# Values estimated by a neural network for possibly hypothetical materials (not simulated directly)

Tl₂NaRb₁₂F₁₅ in P2₁/c; ML-r2SCAN+rVV10; valence-band hole effective mass: 6.7 mₑ
ZnH₂Cl₂ in C2/c; ML-DFT-HSE06; predicted band gap: 6.30 eV
SnLi₂Rb₂S₄ in Fddd; ML-DFT-r2SCAN (remark: without LO-TO splitting); ω_max(Γ): 427 cm^-1
amorphous 74.5ZnO·19.1WO₃·6.4B₂O₃; ML-r2SCAN+rVV10 (remark: a learned potential made the glass); ρ: 5.65 g/cm³